Machine-learning estimates, not calculations

| compound | functional | remark | result |
|---|---|---|---|
| ZnSe2(110) deposited on Zn2SnO4(100) [spinel (110)] | ML-estimated r²SCAN+rVV10 | - | work of interfacial separation 1.21 J/m2 |
| Fm-3m ErAs(100) on I-42d CuPN2(110) | ML-estimated r²SCAN+rVV10 | this method failed a lab check: work of separation | work of interfacial separation 1.31 J/m2 |
| CoB(001) deposited on Zn2SnO4(101) [spinel (111)] | ML-estimated r²SCAN+rVV10 | this method failed a lab check: work of separation | work of interfacial separation 2.08 J/m2 |
| Hf5Si3(0001) deposited on VNi3(101) | ML-estimated r²SCAN+rVV10 | - | work of interfacial separation 4.84 J/m2 |
| Re(0001)/rutile-type RuO2(101) stack | ML-estimated r²SCAN+rVV10 | this method has passed no lab check, and failed one on pairs that react | work of separation (WoS) 3.48 J/m2 |
| ZrSi2(010) deposited on orthorhombic BiVO4(010) | ML-estimated r²SCAN+rVV10 | this method failed a lab check: work of separation | work of interfacial separation 2.34 J/m2 |
| Hf(0001) deposited on LaZn(100) | ML-estimated r²SCAN+rVV10 | - | work of interfacial separation 2.94 J/m2 |
| Fd-3m YRh2(110) on Fm-3m MgO(100) | ML-estimated r²SCAN+rVV10 | this method failed a lab check: work of separation | work of interfacial separation 1.18 J/m2 |
| P42/mnm RuO2(110) on P213 PdGa(100) | ML-estimated r²SCAN+rVV10 | - | work of interfacial separation 1.67 J/m2 |
| Ru(0001)/wurtzite-type AlN(10−10) stack | ML-estimated r²SCAN+rVV10 | this method failed its lab check | work of separation (WoS) 2.7 J/m2 |
| Pm-3m TiTc(110) on Pm-3m Sc3InN(110) | ML-estimated r²SCAN+rVV10 | - | work of interfacial separation 2.53 J/m2 |
| Cu3Au(111)/rutile-type SnO2(100) stack | ML-estimated r²SCAN+rVV10 | this method failed a lab check: a work of adhesion's change between two substrates | work of separation (WoS) 1.27 J/m2 |